Surrogate-model predictions (not simulated directly).

compound & system & functional & solution enthalpy referenced to the pure solute element [eV] \\
\hline
α-chromium metal & isolated Co impurity & ML-r2SCAN & 0.55 \\